Estimated by a model fitted to DFT

## monoclinic zirconium oxide, N–As defect pair (N_i–As_Zr)
surrogate HSE results
remark: shallow levels aren't counted
transition level ε(2−/3−) measured from the VBM: 3.91 eV

## alpha-Al2O3 (space group R-3c), Ba on Al's site next to interstitial Cu
estimated HSE results
remark: shallow levels aren't counted
transition level ε(4+/3+) measured from the VBM: 0.3 eV